A fitted model's guesses for real and hypothetical materials (not simulated directly):

ML-r2SCAN+rVV10 gives Na2BiSbS4 [P-1] an average lattice thermal conductivity κL at room temperature without isotope scattering (Boltzmann transport equation, r2SCAN) of 1.17 W m⁻¹ K⁻¹. ML-r2SCAN+rVV10 gives Sc5NbTe2AsS4 [Cmc2_1] a predicted Eg of 0.00 eV. ML-r2SCAN meta-GGA predicts that ZrAl3/ZnO(10-10) has an interfacial energy of -1.96 J/m2. ML-r2SCAN+rVV10 predicts that Ba2ZrIn2P2Ru [Pmmm] has a K0 of 55 GPa. ML-r2SCAN+rVV10 with HSE06 band edges gives tetragonal V8N(100) on a trigonal SrZn2P2(0001) substrate (remark: this method failed a lab check) an Ec − EF at the interface of 0.45 eV. ML-HSE06 hybrid DFT gives CoN4H2O4·3H2O [P-1] a predicted Eg of 3.78 eV. ML-r2SCAN meta-GGA gives Mg2Ti5In8Fe4Sn4 [P63mc] a predicted Eg of 0.00 eV. ML-RPBE predicts that the (0001) surface of Mg5Cu2Ge2 [P-3m1] has an E_ads of OH (RPBE) of -1.26 eV. ML-r2SCAN with HSE06 band edges gives GdSi/6H-SiC(000-1) (remark: this method failed a lab check; 4f levels left out) an Ec − EF at the interface of 2.09 eV. ML-r2SCAN with HSE06 band edges predicts that F on Se's site in Cu2Ga2SeS3 [C2] (in the growth that favours it most) (remark: further charges may be stable) has an E_form (EF at midgap) of 1.53 eV. ML-r2SCAN meta-GGA predicts that ZrVSi/GaAs(001) has an interfacial energy of 0.01 J/m2. ML-HSE06 with spin–orbit coupling predicts that the interface of GaAs with MgZnO (Mg fraction 0.25), coherently strained to (10−10)-oriented GaN (remark: this method failed a lab check) has a CBM of the second layer relative to the first layer of 0.02 eV. ML-r2SCAN meta-GGA predicts that a neutral vacancy on the Cu sublattice (V_Cu) in Hf4PtCu [I422] (under copper-rich conditions) has a formation energy E_f of 1.47 eV. ML-r2SCAN meta-GGA predicts that the (10-10) face of arsenic (As) [P6_3/mmc] has a surface energy per unit area of 0.33 J/m2. ML-r2SCAN with HSE06 band edges predicts that a vacancy on the Si sublattice (V_Si) in YSiTe3 [P2_1/c] (at the chemical potential limit most favorable to the defect) (remark: further charges may be stable) has an E_form (EF at midgap) of 1.35 eV. ML-r2SCAN+rVV10 gives an orthorhombic Ir2Si(001)/tetragonal SnO2(110) junction, lattice match 2 (remark: this method failed a lab check) a work of separation of 1.84 J/m2. ML-HSE06 hybrid DFT gives LiAgPb2Cl6 [R-3] a predicted Eg of 4.28 eV. ML-r2SCAN meta-GGA predicts that YMn15Al10Ir14 [P3m1] has a shear modulus G of 86 GPa. ML-r2SCAN on a learned potential's paths predicts that Ru interstitial migration in ZrTiRu [Imma] (path: the easiest) has a diffusion barrier of 0.72 eV. ML-HSE06+D3 gives K12Dy9Sc3Po4Se20 [P2_12_12_1] a ΔHf of -1.80 eV atom⁻¹. ML-r2SCAN+rVV10 gives the (101) surface of SnAl2Se4 [P42/m] an ionization energy of 5.82 eV. ML-r2SCAN with HSE06 band edges gives substitutional Si on the Ga site (Si_Ga) in InGaO3 [P6_3/mmc] (remark: further charges may be stable) a (0/+1) defect level above the top of the valence band of 3.25 eV. an ML model of a dielectric-dependent hybrid with spin–orbit coupling predicts that the interface of YInO3 with Ba0.5Ca0.5HfO3, coherently strained to (001)-oriented Y0.5Bi0.5Ga0.75Lu0.25O3 (remark: this method failed a lab check) has a VBM of the first layer relative to the second layer of 0.67 eV. ML-r2SCAN meta-GGA predicts that Cs4(CN)Br3 [Aem2] has an electronic contribution to the dielectric constant from r2SCAN of 2.62.